Machine-learning estimates, not calculations

{"compound": "VB(010) on BaCu₂Se₂(100)", "method": "estimated r2SCAN+rVV10", "remark": "this method failed a lab check: work of separation", "W_sep [J m-2]": 3.2}
{"compound": "Pm-3m YB6(111) on I4/mcm Pt3Ge(101)", "method": "estimated r2SCAN+rVV10", "W_sep [J m-2]": 3.4}
{"compound": "VNi₃(001) on GeS(100)", "method": "estimated r2SCAN+rVV10", "remark": "this method failed a lab check: work of separation", "W_sep [J m-2]": 2.5}
{"compound": "LaGaO₃(100) on WS₂(0001)", "method": "estimated r2SCAN+rVV10", "W_sep [J m-2]": 0.4}
{"compound": "I-42d CuBS2(101) on Pbca HfO2(010)", "method": "estimated r2SCAN+rVV10", "W_sep [J m-2]": 1.4}
{"compound": "I4/mmm WSi2(001) on F-43m AlSb(110)", "method": "estimated r2SCAN+rVV10", "remark": "this method failed a lab check: work of separation", "W_sep [J m-2]": 1.6}
{"compound": "I4/mcm V5Si3(110) on Ibam Ba2ZnAs2(010)", "method": "estimated r2SCAN+rVV10", "remark": "this method failed a lab check: work of separation", "W_sep [J m-2]": 1.6}
{"compound": "Ca(100) on bcc W(100)", "method": "estimated r2SCAN+rVV10", "W_sep [J m-2]": 2}
{"compound": "NdZn(100) on ThN(111)", "method": "estimated r2SCAN+rVV10", "W_sep [J m-2]": 2.4}
{"compound": "TmIn₃(111) on cubic C(111)", "method": "estimated r2SCAN+rVV10", "remark": "this method failed a lab check: work of separation", "W_sep [J m-2]": 4}
{"compound": "Fd-3m YPt2(110) on Fd-3m Si(110)", "method": "estimated r2SCAN+rVV10", "remark": "this method failed a lab check: work of separation", "W_sep [J m-2]": 3.4}
{"compound": "Mo(111) on Nd₂O₃(0001)", "method": "estimated r2SCAN+rVV10", "remark": "this method failed a lab check: work of separation", "W_sep [J m-2]": 1.7}
{"compound": "NiB(010) on Sr₃V₂O₈(011̄2)", "method": "estimated r2SCAN+rVV10", "remark": "this method failed a lab check: work of separation", "W_sep [J m-2]": 0.6}
{"compound": "Tl(0001) on a V-ended SrVO₃(001) substrate", "method": "estimated r2SCAN+rVV10", "remark": "this method has passed no lab check, and failed one on pairs that react", "W_sep [J m-2]": 0.7}
{"compound": "KCuO₂(110) on HfS₂(0001)", "method": "estimated r2SCAN+rVV10", "W_sep [J m-2]": 0.3}
{"compound": "PaIr₃(100) on Co₂MnAl(110)", "method": "estimated r2SCAN+rVV10", "W_sep [J m-2]": 4.7}
{"compound": "P21/m Nb2Se3(10-1) on Fm-3m CdO(100)", "method": "estimated r2SCAN+rVV10", "remark": "this method failed a lab check: work of separation", "W_sep [J m-2]": 1}
{"compound": "hexagonal Co(101̄0) on NbSe₂(0001)", "method": "estimated r2SCAN+rVV10", "W_sep [J m-2]": 1.5}
{"compound": "Ca₄As₂O(001) on ScAuSn(100)", "method": "estimated r2SCAN+rVV10", "W_sep [J m-2]": 1.5}
{"compound": "Fm-3m MnO(100) on Pa-3 ZnSe2(100)", "method": "estimated r2SCAN+rVV10", "W_sep [J m-2]": 0.7}
{"compound": "SrMg₂As₂(101̄1) on SrZn₂As₂(101̄1)", "method": "estimated r2SCAN+rVV10", "W_sep [J m-2]": 1.3}
{"compound": "Ag₃AsSe₃(112̄0) on Sr₄As₂O(110)", "method": "estimated r2SCAN+rVV10", "W_sep [J m-2]": 1.4}
{"compound": "Pd(110) on Rb₂P₃(111)", "method": "estimated r2SCAN+rVV10", "remark": "this method failed a lab check: work of separation", "W_sep [J m-2]": 2}
{"compound": "MgAg(110) on NiMnSb(110)", "method": "estimated r2SCAN+rVV10", "W_sep [J m-2]": 1.9}
{"compound": "BaSrTi₂O₆(110) [perovskite (100)] on ilmenite-type CaSnO₃(101̄4)", "method": "estimated r2SCAN+rVV10", "W_sep [J m-2]": 1.4}
{"compound": "NaInS₂(101̄1) on SrMg₂As₂(0001)", "method": "estimated r2SCAN+rVV10", "W_sep [J m-2]": 0.7}
{"compound": "Nb₃Sn(100) on TaN(112̄0) (P6̄m2)", "method": "estimated r2SCAN+rVV10", "W_sep [J m-2]": 4.6}
{"compound": "Pt(001) on an OsB₂(110) substrate", "method": "estimated r2SCAN+rVV10", "remark": "this method has passed no lab check, and failed one on pairs that react", "W_sep [J m-2]": 4.5}
{"compound": "I4/mcm TiSb2(110) on Fm-3m NdSb(100)", "method": "estimated r2SCAN+rVV10", "W_sep [J m-2]": 1.1}
{"compound": "Pt(100) on NdScO₃(100)", "method": "estimated r2SCAN+rVV10", "remark": "this method failed a lab check: work of separation", "W_sep [J m-2]": 2.1}
{"compound": "Rh(100) on InS(100)", "method": "estimated r2SCAN+rVV10", "remark": "this method failed a lab check: work of separation", "W_sep [J m-2]": 2.4}
{"compound": "Fm-3m LaS(100) on Cmc21 Sr2Nb2O7(010)", "method": "estimated r2SCAN+rVV10", "remark": "this method failed a lab check: work of separation", "W_sep [J m-2]": 1.3}